Values estimated by a neural network:

Sr₂HfO₄ [Pbam, orthorhombic], Sc(Hf) center by ML-r2SCAN with HSE06 band edges (remark: further charges may be stable) => (0/-) defect level above the top of the valence band 1.13 eV
Fe₂IrBe [P4/nmm, tetragonal] by ML-DFT (r2SCAN) => plasma frequency 4.75 eV
CaMg₇Hg₄Te₈O₄ [Cmc2₁, orthorhombic], Va(O) center by ML-r2SCAN with HSE06 band edges (remark: further charges may be stable) => (0/-) defect level above the top of the valence band 1.40 eV
Lu₄AgI₁₁Cl₂ [P1, triclinic] by ML-r2SCAN+rVV10 => modulus of rigidity (G) 6.4 GPa
Ti (0001) in contact with Al₂SiO₅ (101) (andalusite type) by ML-r2SCAN+rVV10 with HSE06 band edges => barrier height ΦBn 2.26 eV
ScAlO₃ [Pnma, orthorhombic], Cr(Sc) center by ML-r2SCAN with HSE06 band edges (remark: further charges may be stable) => (+/0) defect level above the top of the valence band 1.46 eV
ordered Hf₀.₅Zr₀.₅O₂ [I4₁/a, tetragonal], (101) slab by ML-RPBE => Ead of N using RPBE 2.11 eV
Al₀.₁₂₅Ga₀.₈₇₅As–AlP heterointerface grown on GaAs(110) by ML-HSE06 + SOC (remark: this method failed a lab check) => electron barrier from Al₀.₁₂₅Ga₀.₈₇₅As into AlP -0.29 eV
MgTi₄Co₅ [R3̄m, rhombohedral] by ML-DFT (r2SCAN) => incompressibility 145 GPa
β-Ga₂O₃ (2̄01) covered by TaB by ML-r2SCAN with HSE06 band edges (remark: this method failed a lab check) => barrier height ΦBn -0.11 eV
Rb₄Li₁₂In₄GeTe₁₂ [I23, cubic] by ML-hybrid DFT (HSE06) => estimated band-gap energy 1.95 eV
non-crystalline Ni₇₃Mo₂₀N₇ (at.%) by ML-DFT (r2SCAN) (remark: a learned potential made the glass) => mass per unit volume 9.19 g/cc
amorphous Hf76Al14Ti10 oxide by ML-r2SCAN+rVV10 (remark: a learned potential made the glass) => formation energy per atom (E_form) -3.63 eV per atom
amorphous HfO₂ covered by crystalline Ta₃V, with 7 O/nm² at the interface by ML-DFT (r2SCAN) (remark: a learned potential made the glass) => W_sep (unrelaxed) 2.70 J/m2
Cr (110) in contact with MgF₂ (100) (rutile type) by ML-r2SCAN+rVV10 with HSE06 band edges => barrier height ΦBn 2.75 eV
TiO₂ (110) [P4₂/mnm]/cubic ZnSe₂ (100) by ML-r2SCAN+rVV10 (remark: this method failed a lab check) => interface separation energy 0.44 J/m2
amorphous SiO₂/HfO₂ with a dipole layer of Nd oxide by ML-DFT (r2SCAN) (remark: a learned potential made the glass; this method failed a lab check; the HfO2 is largely crystalline) => threshold voltage shift -0.574 V
CaAgP [P6₃/mmc, hexagonal], Agᵢ center by ML-DD-RSH-CAM (remark: further charges may be stable) => (+/0) defect level above the top of the valence band 0.47 eV
non-crystalline Si₀.₄₉Al₀.₄₂Y₀.₀₉O₀.₄₈N₀.₈₅ by ML-r2SCAN with HSE06's shift (remark: a learned potential made the glass; this method failed a lab check) => estimated Tauc-plot optical bandgap 4.58 eV
Hf₂TeO₇ [P2₁/c, monoclinic], Va(O)⁰ center, O-rich by ML-DFT (r2SCAN) => E_f 2.30 eV
KCo(SeO₄)₂ [P1̄, triclinic] by ML-r2SCAN+U => enthalpy of formation -1.07 eV per atom
non-crystalline SiO₂–P₂O₅–Al₂O₃ (85.1 mol% SiO₂, 10.3 mol% P₂O₅, 4.6 mol% Al₂O₃) by ML-r2SCAN+rVV10 (remark: a learned potential made the glass) => mass per unit volume 2.28 g/cc
Al₂O₃ [C2/m, monoclinic], substitutional vanadium on the Al site, defect formation energy minimized over growth conditions by ML-r2SCAN with HSE06 band edges (remark: further charges may be stable) => midgap formation energy 0.47 eV
Cs2MgGe4 [F-43m], Al on Ge's site, in the growth that favours it most by ML-r2SCAN with HSE06 band edges (remark: further charges may be stable) => midgap formation energy 0.79 eV
P4/nmm NdOCl(001) on R-3m Sr3P2O8(01-12) by ML-r2SCAN+rVV10 (remark: this method failed a lab check) => interface separation energy 0.56 J/m2
K₃Zn(NO₃)Cl₄ [Pnma, orthorhombic] by ML-DFT (r2SCAN) => valence-band hole effective mass 8.2 m_e
Cd (101̄0)–monolayer arsenene interface by ML-r2SCAN+rVV10 with HSE06 band edges (remark: this method failed a lab check) => barrier height ΦBn 0.61 eV
Sn₆ON₂ [Pnnm, orthorhombic], (111) slab by ML-DFT (r2SCAN) => surface formation energy 0.37 J/m2
Zr₃Cu₂Al₇ [R3̄m, rhombohedral], (112̄0) slab by ML-DFT (r2SCAN) => r²SCAN adsorption energy of F -2.15 eV
amorphous SiO2/HfO2 with an oxide layer of 75% Ag and 25% Ce by ML-DFT (r2SCAN) (remark: a learned potential made the glass; this method failed a lab check; the HfO2 is largely crystalline) => threshold voltage shift -0.783 V
LaInO₃–SrZrO₃ heterointerface grown on BaZr₀.₇₅Ti₀.₂₅O₃(001) by an ML model of a dielectric-dependent hybrid + SOC (remark: this method failed a lab check) => electron barrier from LaInO₃ into SrZrO₃ 0.51 eV
Zr₃Sn₂ [P4/mbm, tetragonal], (211) slab by ML-DFT-PBEsol => surface formation energy 1.59 J/m2